Estimates for ideal, clean interfaces

ML-estimated r2SCAN+rVV10 predicts that Ta₄N₅(100) [I4/m] on NbAs₂(201̄) [C2/m] has a work of separation of 2.09 J/m².
ML-estimated r2SCAN+rVV10 gives Fe(110) deposited on Ta₃N₅(011) (remark: this method failed its lab check) a work of separation of 2.45 J/m².
ML-estimated r2SCAN+rVV10 gives LiZn(111) [Fd3̄m] on NiSi₂(111) [Fm3̄m] a work of separation of 1.7 J/m².
ML-estimated r2SCAN+rVV10 gives LaAlO₃(101̄4) [R3̄c] on TlF(100) [Pbcm] a work of separation of 0.55 J/m².